Estimated by a model fitted to DFT

{"compound": "YSi (010) on NdCd (110)", "method": "ML-estimated r2SCAN+rVV10", "work of separation [J/m²]": 1.7}
{"compound": "Fm-3m TaC(100) on P4/nmm CaHCl(001)", "method": "ML-estimated r2SCAN+rVV10", "remark": "this method failed a lab check: work of separation", "work of separation [J/m²]": 0.4}
{"compound": "Na (100) on Cr3Si (100)", "method": "ML-estimated r2SCAN+rVV10", "work of separation [J/m²]": 1.3}
{"compound": "ZnTe (110) on CaB2O4 (001)", "method": "ML-estimated r2SCAN+rVV10", "work of separation [J/m²]": 0.4}
{"compound": "Pm-3m ScRh3(100) on Pm-3m KTaO3(100)", "method": "ML-estimated r2SCAN+rVV10", "remark": "this method failed a lab check: work of separation", "work of separation [J/m²]": 0.9}
{"compound": "SrCl2 (111) on SrGa2Te4 (010)", "method": "ML-estimated r2SCAN+rVV10", "work of separation [J/m²]": 0.3}
{"compound": "ZrN (001) (rock salt structure)/Cu3Au (111) interface", "method": "ML-estimated r2SCAN+rVV10", "remark": "this method has passed no lab check, and failed one on pairs that react", "work of separation [J/m²]": 2.3}
{"compound": "Cs2PtCl6 (100) on BaSe (100)", "method": "ML-estimated r2SCAN+rVV10", "work of separation [J/m²]": 0.2}
{"compound": "MoN (11-20) on Li2O (111)", "method": "ML-estimated r2SCAN+rVV10", "remark": "this method failed a lab check: work of separation", "work of separation [J/m²]": 1.5}
{"compound": "hexagonal C (0001) on Ta (100)", "method": "ML-estimated r2SCAN+rVV10", "work of separation [J/m²]": 1.5}
{"compound": "NbO (110) (niobium monoxide structure)/RuAl (110) interface", "method": "ML-estimated r2SCAN+rVV10", "remark": "this method has passed no lab check, and failed one on pairs that react", "work of separation [J/m²]": 3.4}
{"compound": "P-3m1 Sc2C(0001) on Imma Ca3GeO(110)", "method": "ML-estimated r2SCAN+rVV10", "remark": "this method failed a lab check: work of separation", "work of separation [J/m²]": 1.5}
{"compound": "FeSi (110) on SrHBr (001)", "method": "ML-estimated r2SCAN+rVV10", "work of separation [J/m²]": 0.3}
{"compound": "cubic PbTiO3 (100) on PrOCl (001)", "method": "ML-estimated r2SCAN+rVV10", "work of separation [J/m²]": 0.8}
{"compound": "Fm-3m HoTe(100) on P-62m CaAgAs(10-10)", "method": "ML-estimated r2SCAN+rVV10", "remark": "this method failed a lab check: work of separation", "work of separation [J/m²]": 1.3}
{"compound": "Pmn21 AgCu2PS4(010) on P63/mmc SrCuAs(0001)", "method": "ML-estimated r2SCAN+rVV10", "work of separation [J/m²]": 0.9}